Machine-learning estimates for known or invented materials

At the ML-r2SCAN+rVV10 with HSE06 band edges level, an interstitial H atom in Zn₃Te₂Se (space group Cc) (optimal growth conditions for forming the defect) (remark: further charges may be stable) shows a formation energy with the Fermi level at midgap of 2.17 eV.
According to ML-r2SCAN+rVV10, Sc₅Ta₃CS₉ (space group C2/m) has a bulk modulus of 103 GPa.
At the ML-DFT (r2SCAN) level, the (1 1 0) surface of Ag₃Ge (space group I4/mmm) shows a surface energy σ of 0.76 J/m^2.
According to ML-r2SCAN with HSE06 band edges, a Sn-site vacancy in VCoSn (space group F-43m) (remark: further charges may be stable) has a (0/1-) acceptor level above the valence band of 0.60 eV.
At the ML-RPBE level, the (10-10) surface of BaLu3Ga6Pd12 (space group P-62m) shows a RPBE-calculated hydrogen adsorption energy ΔE_H* of -0.38 eV.
According to ML-DFT (r2SCAN), Ba₄Ge₃TiO₁₂ (space group Amm2) (T = 300 K) has a kL (no isotope scattering) of 2.74 W/(m K).
At the ML-DFT (r2SCAN) level, Pr4NS3Cl3 (space group P63mc) (remark: without LO-TO splitting) shows a highest phonon wavenumber at q = 0 (without LO–TO splitting) of 514 1/cm.
According to ML-HSE06+SOC, GaAs0.9375P0.0625/Al0.75Ga0.25As on Ge(001) (remark: this method failed a lab check) has a valence band offset ΔEv (positive if lower in the second layer) of 0.42 eV.
At the ML-r2SCAN+U+rVV10 level, CuMg14VO16 (space group Pmmm) shows a modulus of rigidity (G) of 122 GPa.
At the ML-r2SCAN+rVV10 level, the (0001) surface of Bi2Te3 (space group R-3m) shows a surface energy σ of 0.15 J/m^2.
At the ML-r2SCAN+rVV10 level, GaSe(0001) [P6₃/mmc]/t-ZrO₂(101) (remark: this method failed a lab check) shows a work of separation W_sep of 0.35 J/m^2.
According to ML-r2SCAN+rVV10, body-centered cubic Mo(100)/tetragonal BaTiO₃(100), lattice match 2 (remark: this method failed a lab check) has a work of separation W_sep of 2.92 J/m^2.
According to ML-r2SCAN+rVV10, amorphous In53Ga40Al7 oxide (remark: a learned potential made the glass) has a gravimetric density of 6.05 g/cm^3.
At the ML-r2SCAN+rVV10 with HSE06 band edges level, the Ru(0001)–monolayer ZrNCl interface (remark: this method failed a lab check) shows a ΦBn of 0.10 eV.
According to ML-r2SCAN+rVV10, amorphous Sr36S16Se48 (remark: a learned potential made the glass) has a formation energy per atom (E_form) of -1.45 eV per atom.
According to ML-DFT (r2SCAN), TiPb on amorphous Al2O3 (remark: a learned potential made the glass; this method failed a lab check) has a metal gate effective work function of 4.08 eV.
At the ML-r2SCAN+rVV10 level, cubic ScN(100)/cubic antiperovskite Ca₃PN(110) (remark: this method failed a lab check) shows a work of separation W_sep of 0.78 J/m^2.
According to ML-GW (G₀W₀@r2SCAN), RbNa₂Rh₃O₆ (space group R-3m) has an estimated E_gap of 2.65 eV.
At the ML-r2SCAN+rVV10 level, the (0001) surface of Li₂CaSm₂Cu₉P₆ (space group P-3m1) shows a vacuum work function of 3.13 eV.
At the ML-r2SCAN+rVV10 level, Ge₄₄Se₄₄S₁₂ glass (remark: a learned potential made the glass) shows an elastic modulus (E) of 26.0 GPa.
According to ML-r2SCAN+rVV10, the (10-10) surface of MgZn2Ni2O5 (space group P321) has an ionisation energy of 5.16 eV.
According to ML-r2SCAN+rVV10, B₂O₃-Al₂O₃-SiO₂-K₂O glass (31.9 mol% SiO₂, 20.2 mol% Al₂O₃ and 11.8 mol% K₂O, balance B₂O₃) (remark: a learned potential made the glass) has an elastic modulus (E) of 40.5 GPa.
At the ML-r2SCAN+rVV10 level, C20H18PrN6O10 (space group P-1) (remark: 4f levels left out) shows an estimated E_gap of 2.77 eV.
According to ML-DFT (r2SCAN), TlAg₂PbF₈ (space group P2/m) has a formation energy of -1.82 eV per atom.
According to ML-DFT (r2SCAN), Zr₂Ni₂Ag (space group P4/mbm) has a bulk modulus of 144 GPa.
According to ML-DFT (r2SCAN), the (10-2) surface of KSr4B10O18ClF2 (space group P21/c) has a surface energy σ of 0.71 J/m^2.
According to ML-DFT (r2SCAN), V₂MoPt₈ (space group P-62m) has an estimated E_gap of 0.00 eV.
At the ML-DFT (r2SCAN) level, Ga at infinite dilution in Mn (space group P4₁32) shows a ΔH_sol (elemental solute reference) of -0.62 eV.
At the ML-DFT-PBEsol level, Mg₆RhPd (space group Fdd2) shows an intrinsic resistivity at 300 K of 11.5 μΩ cm.
At the ML-DFT (r2SCAN) level, the (20-21) surface of ScOsGe (space group P-62m) shows a surface energy σ of 2.02 J/m^2.
At the ML-r2SCAN+rVV10 level, the Ir(110)–monolayer MoSe₂ interface shows an ideal work of separation (unrelaxed) of 1.62 J/m^2.
At the ML-DFT (r2SCAN) level, LuFe₂Al₁₀ (space group Cmcm) shows a modulus of rigidity (G) of 79 GPa.